Values estimated by a neural network for real and hypothetical materials

formula  method  remark  result
In0.5625Al0.4375As0.125P0.875/Si0.625Ge0.375 on Si0.25Ge0.75(001)  ML-HSE06 + SOC  this method failed a lab check  valence band lineup (In0.5625Al0.4375As0.125P0.875 measured from Si0.625Ge0.375) -0.59 eV
AlAs/In0.375Ga0.625P on InP(001)  ML-HSE06 + SOC  this method failed a lab check  valence band lineup (AlAs measured from In0.375Ga0.625P) -0.19 eV
Zn0.3125Mg0.6875S0.9375Te0.0625/Hg0.5Zn0.5S on InP(001)  ML-HSE06 + SOC  this method failed a lab check  valence band lineup (Zn0.3125Mg0.6875S0.9375Te0.0625 measured from Hg0.5Zn0.5S) -0.34 eV
Al0.125Ga0.875As/In0.5625Al0.4375P on InAs(110)  ML-HSE06 + SOC  this method failed a lab check  valence band lineup (Al0.125Ga0.875As measured from In0.5625Al0.4375P) 0.55 eV
AlAs0.8125Sb0.1875/In0.4375Ga0.5625P interface grown on GaAs(001)  ML-HSE06 + SOC  this method failed a lab check  valence band lineup (AlAs0.8125Sb0.1875 measured from In0.4375Ga0.5625P) 0.32 eV
In0.1875Ga0.8125As0.25Sb0.75/Hg0.3125Zn0.6875S0.0625Te0.9375 on GaSb(001)  ML-HSE06 + SOC  this method failed a lab check  valence band lineup (In0.1875Ga0.8125As0.25Sb0.75 measured from Hg0.3125Zn0.6875S0.0625Te0.9375) 0.40 eV
In0.6875Ga0.3125As/In0.6875Ga0.3125Sb interface grown on In0.25Al0.75Sb(001)  ML-HSE06 + SOC  this method failed a lab check  valence band lineup (In0.6875Ga0.3125As measured from In0.6875Ga0.3125Sb) -0.43 eV
Si0.625Ge0.3125Sn0.0625/Si interface grown on Si0.625Ge0.375(110)  ML-HSE06 + SOC  this method failed a lab check  valence band lineup (Si0.625Ge0.3125Sn0.0625 measured from Si) 0.39 eV
Hg0.6875Zn0.1875Cd0.125S0.0625Te0.9375/Hg0.125Cd0.875Te interface grown on CdTe(110)  ML-HSE06 + SOC  this method failed a lab check  valence band lineup (Hg0.6875Zn0.1875Cd0.125S0.0625Te0.9375 measured from Hg0.125Cd0.875Te) 0.26 eV
In0.5625Al0.4375As/InAs0.5P0.5 interface grown on InP(001)  ML-HSE06 + SOC  this method failed a lab check  valence band lineup (In0.5625Al0.4375As measured from InAs0.5P0.5) -0.09 eV
In0.875Al0.125As/In0.5Ga0.5As0.8125P0.1875 on Zn0.25Cd0.75Se(001)  ML-HSE06 + SOC  this method failed a lab check  valence band lineup (In0.875Al0.125As measured from In0.5Ga0.5As0.8125P0.1875) -0.05 eV
Al0.625Ga0.375As/ZnS0.4375Te0.5625 interface grown on GaAs(110)  ML-HSE06 + SOC  this method failed a lab check  valence band lineup (Al0.625Ga0.375As measured from ZnS0.4375Te0.5625) 0.05 eV
AlAs/GaAs0.6875P0.3125 interface grown on In0.125Al0.875As(001)  ML-HSE06 + SOC  this method failed a lab check  valence band lineup (AlAs measured from GaAs0.6875P0.3125) -0.54 eV
In0.125Al0.625Ga0.25N/In0.125Al0.4375Ga0.4375N interface grown on GaN(0001)  ML-HSE06 + SOC  this method failed a lab check  valence band lineup (In0.125Al0.625Ga0.25N measured from In0.125Al0.4375Ga0.4375N) -0.14 eV
In0.5Ga0.5As/In0.5625Al0.4375As interface grown on InP(001)  ML-HSE06 + SOC  this method failed a lab check  valence band lineup (In0.5Ga0.5As measured from In0.5625Al0.4375As) 0.23 eV
Zn0.8125Cd0.1875S0.4375Se0.5625/Zn0.0625Mg0.9375S0.4375Te0.5625 interface grown on GaAs(001)  ML-HSE06 + SOC  this method failed a lab check  valence band lineup (Zn0.8125Cd0.1875S0.4375Se0.5625 measured from Zn0.0625Mg0.9375S0.4375Te0.5625) -0.64 eV
InAs0.0625P0.9375/InAs0.8125P0.1875 interface grown on In0.375Al0.625As(001)  ML-HSE06 + SOC  this method failed a lab check  valence band lineup (InAs0.0625P0.9375 measured from InAs0.8125P0.1875) -0.46 eV
In0.625Al0.3125Ga0.0625Sb/In0.875Ga0.125Sb interface grown on InSb(001)  ML-HSE06 + SOC  this method failed a lab check  valence band lineup (In0.625Al0.3125Ga0.0625Sb measured from In0.875Ga0.125Sb) -0.07 eV
AlAs0.875Sb0.125/In0.125Ga0.875As0.125Sb0.875 on InP(001)  ML-HSE06 + SOC  this method failed a lab check  valence band lineup (AlAs0.875Sb0.125 measured from In0.125Ga0.875As0.125Sb0.875) -1.08 eV
Hg0.5Zn0.5S/MgS interface grown on In0.5625Ga0.4375As(001)  ML-HSE06 + SOC  this method failed a lab check  valence band lineup (Hg0.5Zn0.5S measured from MgS) 1.23 eV
In0.1875Ga0.8125N/In0.125Al0.5Ga0.375N on GaN(0001)  ML-HSE06 + SOC  this method failed a lab check  valence band lineup (In0.1875Ga0.8125N measured from In0.125Al0.5Ga0.375N) 0.40 eV
In0.375Al0.375Ga0.25As/Al0.1875Ga0.8125As interface grown on In0.375Ga0.625Sb(001)  ML-HSE06 + SOC  this method failed a lab check  valence band lineup (In0.375Al0.375Ga0.25As measured from Al0.1875Ga0.8125As) -0.21 eV
In0.3125Ga0.6875As/In0.4375Al0.5625As0.5625P0.4375 interface grown on InP(001)  ML-HSE06 + SOC  this method failed a lab check  valence band lineup (In0.3125Ga0.6875As measured from In0.4375Al0.5625As0.5625P0.4375) 0.46 eV
GaAs0.875P0.125/Al0.25Ga0.75As interface grown on Ge(110)  ML-HSE06 + SOC  this method failed a lab check  valence band lineup (GaAs0.875P0.125 measured from Al0.25Ga0.75As) 0.10 eV